## Na4Ge9O20 [I41/a]
ML-r2SCAN meta-GGA results
predicted band gap: 3.7 eV

## Ga3ZrN4 [Pm-3m]
ML-DFT (PBEsol) results
predicted band gap: 0.0 eV

## Ca10H8N2O4S [P-1]
ML-r2SCAN+rVV10 results
predicted band gap: 3.1 eV

## Mg2U2SnAsN2 [P1]
ML-r2SCAN meta-GGA results
predicted band gap: 0.0 eV

## LaCuO2 [R-3m]
ML-r2SCAN+rVV10 results
predicted band gap: 2.7 eV

## MgZnSe2 [P2/m]
ML-r2SCAN+rVV10 results
predicted band gap: 2.2 eV

## Mn4Ni [I4/m]
ML-r2SCAN meta-GGA results
predicted band gap: 0.0 eV

## TiO(NO3)2 [I212121]
ML-r2SCAN+U results
predicted band gap: 2.7 eV